| formula | method | remark | formation energy [eV atom⁻¹] |
|---|---|---|---|
| amorphous La53Ta33Si14 oxide | ML-r2SCAN meta-GGA | a learned potential made the glass | -3.37 |
| non-crystalline 69.8SiO2-24.3SrO-5.8Y2O3 (mol%) | ML-r2SCAN meta-GGA | a learned potential made the glass | -3.13 |
| non-crystalline Ge20Sb9S67Te4 | ML-r²SCAN+D3 | a learned potential made the glass | -0.18 |
| non-crystalline As23Ge12Si10Se37S18 | ML-r²SCAN+D3 | a learned potential made the glass | -0.20 |
| non-crystalline Si0.76Ta0.13Al0.11O1.005N0.67 | ML-r2SCAN meta-GGA | a learned potential made the glass | -2.08 |
| non-crystalline Ga13Sb9S64Te14 | ML-r²SCAN+D3 | a learned potential made the glass | -0.20 |
| non-crystalline Si0.67Sc0.22Al0.11O1.335N0.334 | ML-r2SCAN meta-GGA | a learned potential made the glass | -2.67 |
| non-crystalline Si0.62Al0.38O1.102N0.472 | ML-r2SCAN meta-GGA | a learned potential made the glass | -2.34 |